Estimates from a network trained on simulations for possibly hypothetical materials:

When NaV$_4$S$_3$O$_{13}$F$_6$ (space group P$\bar{1}$) is calculated with ML-r²SCAN+U, the B$_0$ is 49.1 GPa.